Learned estimates of DFT results for materials that may not exist (not first-principles results):

With ML-r²SCAN+U+rVV10, we obtain for Mn4Li23NaCl32 (No. 12) an effective mass of holes of 7.0 m_0.
Calculations on Na3(NO3)(MoO4)·H2O (P21/m) with ML-r²SCAN+rVV10 yield an effective mass of holes of 21.2 m_0.
Calculations on Mo3AlSr6O14 (No. 5) with ML-r²SCAN+U yield an effective mass of holes of 4.1 m_0.
Calculations on C14H12BrNO (No. 2) with ML-r²SCAN+rVV10 yield an effective mass of holes of 8.2 m_0.
With ML-r²SCAN+U, we obtain for CrGdCaO5 (No. 14) an effective mass of holes of 6.8 m_0.
With ML-r²SCAN+rVV10, we obtain for Sn3W4S11 (P3) an effective mass of holes of 0.85 m_0.
Calculations on Mg2Ca5As6 (No. 55) with ML-r²SCAN+rVV10 yield an effective mass of holes of 0.57 m_0.
Calculations on AgBi5S8 (No. 5) with ML-r²SCAN yield an effective mass of holes of 0.85 m_0.
With ML-r²SCAN+rVV10, we obtain for ZrLiCsSe3 (No. 11) an effective mass of holes of 0.96 m_0.
Calculations on NbCuF8 (No. 14) with ML-r²SCAN+rVV10 yield an effective mass of holes of 19.1 m_0.
Calculations on AuSr8P5 (No. 82) with ML-r²SCAN+rVV10 yield an effective mass of holes of 1.71 m_0.
With ML-r²SCAN+rVV10, we obtain for CaSrCs2Cl6 (No. 225) an effective mass of holes of 2.62 m_0.
With ML-r²SCAN, averaged at 300 K, over all directions, we obtain for Ga2BiNdO6 (No. 36) a direction-averaged hole mass of 2.66 m_0.
Calculations on Sb2O2(SeO3) (Aem2) with ML-r²SCAN+rVV10 yield an effective mass of holes of 1.97 m_0.
With ML-r²SCAN, we obtain for NiNb2O6 (nickel niobate) (No. 14) an effective mass of holes of 5.9 m_0.
With ML-r²SCAN+rVV10, we obtain for CuP4O3Cl (No. 64) an effective mass of holes of 2.37 m_0.
Calculations on SrRb6Br8 (No. 5) with ML-r²SCAN+rVV10 yield an effective mass of holes of 7.8 m_0.
Calculations on MnZn3Se4 (No. 25) with ML-r²SCAN+rVV10 yield an effective mass of holes of 0.90 m_0.
Calculations on Ru2Rb4BrCl7F4 (No. 164) with ML-r²SCAN+rVV10 yield an effective mass of holes of 7.0 m_0.
Calculations on ZnKH3 (No. 14) with ML-r²SCAN yield an effective mass of holes of 1.86 m_0.
Calculations on LaK3Cl6 (No. 14) with ML-r²SCAN+rVV10 yield an effective mass of holes of 13.4 m_0.
Calculations on PtPdSm4Ba2O10 (No. 127) with ML-r²SCAN yield an effective mass of holes of 4.0 m_0.
Calculations on ZnSrCl4 (No. 88) with ML-r²SCAN+rVV10 yield an effective mass of holes of 4.0 m_0.
Calculations on B6H6I2N2O (No. 2) with ML-r²SCAN+rVV10 yield an effective mass of holes of 3.3 m_0.
With ML-r²SCAN+rVV10, we obtain for MgK2Te2 (No. 2) an effective mass of holes of 2.74 m_0.
With ML-r²SCAN, we obtain for Sn2CaBa3GeO8 (No. 2) an effective mass of holes of 1.00 m_0.
Calculations on Pb3Zr3Ra4Ba2O18 (No. 11) with ML-r²SCAN yield an effective mass of holes of 2.30 m_0.
Calculations on Mg2In2Se5 (P-3m1) with ML-r²SCAN+rVV10 yield an effective mass of holes of 1.85 m_0.
Calculations on GaF3 (P63/mmc) with ML-r²SCAN yield an effective mass of holes of 5.7 m_0.
With ML-r²SCAN+U, we obtain for MoBeOF4 (No. 1) an effective mass of holes of 10.0 m_0.
Calculations on SrFe3V4O14 (No. 14) with ML-r²SCAN+U yield an effective mass of holes of 30.4 m_0.
Calculations on BP (F-43m) with ML-HSE06 with spin-orbit coupling where it matters, averaged at 300 K, over all directions yield a ⟨mh*⟩ (HSE06) of 0.36 m_0.